Surrogate-model predictions

With ML-estimated r2SCAN, we obtain for Al atom at an interstitial site [-1] in HfO2 (polar orthorhombic) a migration barrier of 1.52 eV.
Calculations on a complex of Bi at a Si site and O replacing a Si atom in 4H-SiC with surrogate HSE06 (remark: shallow levels aren't counted) yield a ε(-1/-2) above the valence band maximum of 3.05 eV.